Estimates, from a fitted model

# ML-estimated dielectric constant; ML-estimated rigidity [GPa]; ML-estimated total thermal conductivity [W/(m K)]; ML-estimated Debye θ [K]
Zn2N2O7: 7.0, 18, 1.82, 320
Sr2PdO4: 11.7, 57, 2.83, 410
FeSb3O9: 13.9, 100, 13.2, 550
NdTiSbO6: 20.5, 65, 4.03, 460
Gd2NiO4: 22.5, 69, 2.97, 380
Li2W3I4O20: 17.8, 28, 1.23, 280
La2CdMnO6: 22.8, 52, 2.20, 360
ErGeTaO6: 18.7, 80, 3.10, 460